Formula & Symmetry & System & Method & Result \\
\hline
CaNdNiTaO6 & P21 & at 300 K & ML-DFT (r2SCAN) & lattice thermal conductivity without isotope scattering 4.4 W/m-K \\
rhombohedral Sc4Mg3O9 & R3 & - & ML-DFT (r2SCAN) & average LTC at 300 K excluding isotope scattering, from r2SCAN Boltzmann transport calculations 8.9 W/m-K \\
orthorhombic Li2CsAs & Pmmn & temperature: 300 K & ML-DFT (r2SCAN) & lattice thermal conductivity without isotope scattering 1.85 W/m-K \\
rhombohedral IrBi6O12 & R-3 & temperature: 300 K & ML-DFT (r2SCAN) & lattice thermal conductivity without isotope scattering 1.83 W/m-K \\